Estimated by a model fitted to DFT

tetragonal WSi2(001)/rhombohedral Ba2PCl(10-14) / surrogate r2SCAN+rVV10 (remark: this method failed a lab check: work of separation) / work of separation 1.3 J/m2
hexagonal Ru2B3(10-12)/rhombohedral CaCN2(01-12) / surrogate r2SCAN+rVV10 (remark: this method failed a lab check: work of separation) / work of separation 1 J/m2
rhombohedral MoB2(10-11)/cubic CoAl(110) / surrogate r2SCAN+rVV10 / work of separation 4.7 J/m2
K(110) on VB(101) (CrB structure) / surrogate r2SCAN+rVV10 (remark: this method has passed no lab check, and failed one on pairs that react) / work of separation 1.2 J/m2
cubic SrMg(110)/orthorhombic SrSnO3(001) / surrogate r2SCAN+rVV10 (remark: this method failed a lab check: work of separation) / work of separation 2.7 J/m2
hexagonal YSi2(11-20)/orthorhombic Ag2O3(110) / surrogate r2SCAN+rVV10 (remark: this method failed a lab check: work of separation) / work of separation 6.3 J/m2
trigonal SnS2(0001)/orthorhombic CaTiO3(010) / surrogate r2SCAN+rVV10 / work of separation 0.5 J/m2
hexagonal Mg(0001)/cubic K2SiF6(110) / surrogate r2SCAN+rVV10 (remark: this method failed a lab check: work of separation) / work of separation 0.2 J/m2
Fm-3m PtSn2(110) on Fm-3m HoS(100) / surrogate r2SCAN+rVV10 / work of separation 1.3 J/m2
orthorhombic Cu3Sn(001)/cubic Ir(111) / surrogate r2SCAN+rVV10 / work of separation 3.3 J/m2
cubic Ta3Al2C(110)/face-centered cubic Ac(110) / surrogate r2SCAN+rVV10 / work of separation 2.5 J/m2
cubic HoTl(100)/hexagonal Co(0001) / surrogate r2SCAN+rVV10 / work of separation 3.4 J/m2
orthorhombic RbO(001)/tetragonal Cu2HgSiTe4(110) / surrogate r2SCAN+rVV10 / work of separation 0.5 J/m2
cubic HfO2(111)/trigonal SrMg2Sb2(0001) / surrogate r2SCAN+rVV10 / work of separation 0.8 J/m2
orthorhombic Ni2Si(100)/orthorhombic ZnAs(001) / surrogate r2SCAN+rVV10 (remark: this method failed a lab check: work of separation) / work of separation 2.1 J/m2
cubic Mo3Ge(100)/tetragonal Ta4N5(001) / surrogate r2SCAN+rVV10 / work of separation 3.4 J/m2
monoclinic Pt5Se4(001)/tetragonal Ni3P(100) / surrogate r2SCAN+rVV10 / work of separation 1.9 J/m2
NiAs-type RhTe(10-10)/orthorhombic Ti9Se2(010) / surrogate r2SCAN+rVV10 / work of separation 1.6 J/m2
Pnma Ca2GeO4(010) on R-3c NaNO3(10-11) / surrogate r2SCAN+rVV10 / work of separation 1 J/m2
pyrite CuS2(110)/orthorhombic Ru5Si3(110) / surrogate r2SCAN+rVV10 / work of separation 2.9 J/m2
antifluorite K2S(110)/orthorhombic YCrO3(100) / surrogate r2SCAN+rVV10 / work of separation 1.3 J/m2
3C-Ag(110)/hexagonal MnTe(0001) / surrogate r2SCAN+rVV10 (remark: this method failed a lab check: work of separation) / work of separation 0.9 J/m2
hexagonal Ti2GaC(0001)/tetragonal BaSe3(100) / surrogate r2SCAN+rVV10 (remark: this method failed a lab check: work of separation) / work of separation 4.1 J/m2
Pmmn Cu3Al(100) on Fd-3m YIr2(111) / surrogate r2SCAN+rVV10 / work of separation 3.3 J/m2